Predictions of a model fitted to DFT for possibly hypothetical materials (not first-principles results).

Task: estimate the ML-DFT (r2SCAN) result for a neutral Sn vacancy in Ge7IrSn16 (Fm-3m) (Sn-rich).
Answer: E_form 0.79 eV

Task: estimate the ML-DFT (r2SCAN) result for Ta5GaP2 (I4/mcm).
Answer: B_0 230 GPa

Task: estimate the ML-DFT (r2SCAN) result for amorphous As33Sb17Se29P21 (remark: a learned potential made the glass).
Answer: static dielectric constant ε_0 19.6

Q: What does ML-DFT (r2SCAN) give for ZnSnBi2 (No. 122)?
A: The G is 19.7 GPa.

Q: What does ML-r2SCAN+U give for SiCr2O4 (No. 227)?
A: The hole eff. mass is 4.0 m_0.

Task: estimate the ML-DFT (r2SCAN) result for TlAgTeF6 (P3).
Answer: clamped-ion dielectric permittivity ε(∞) 2.92

Task: estimate the ML-r2SCAN+rVV10 with HSE06 band edges result for Na on Mg's site in Mg2SSe (Cm) (in the growth that favours it most) (remark: further charges may be stable).
Answer: formation energy with the Fermi level at midgap 0.45 eV

Q: What does ML-DFT (r2SCAN) give for amorphous Si63Sc27Ti10 oxynitride with 7% N (remark: a learned potential made the glass)?
A: The formation energy per atom (ΔE_f) is -2.97 eV atom⁻¹.

Task: estimate the ML-DD-RSH-CAM result for C on N's site in Ba2NF (Fd-3m) (remark: further charges may be stable).
Answer: (1+/0) CTL above the VBM 1.54 eV

Q: What does ML-DFT (r2SCAN) give for SnGaIrS4 (No. 74)?
A: The G is 42.5 GPa.

Q: What does ML-r2SCAN+rVV10 give for TiCoRhIn (No. 216)?
A: The direction-averaged coefficient of linear thermal expansion (CLTE) at 300 K is 9.5 ×10⁻⁶ K⁻¹.

Q: What does ML-DFT (r2SCAN) give for barium zirconium selenide (BaZrSe3) (No. 62)?
A: The B_0 is 50.8 GPa.

Q: What does ML-DFT (r2SCAN) give for BaLaAu2 (No. 31)?
A: The G is 15.1 GPa.

Task: estimate the ML-DFT (r2SCAN) result for CsGe4As2 (Cmmm).
Answer: B_0 30.7 GPa

Q: What does ML-DFT (r2SCAN) give for the ScNi5As(110) surface (No. 123)?
A: The surface energy is 1.80 J/m2.

Task: estimate the ML-HSE06, on the structure from r2SCAN+U result for Co3TaO6 (No. 146).
Answer: clamped-ion dielectric permittivity ε(∞) 5.35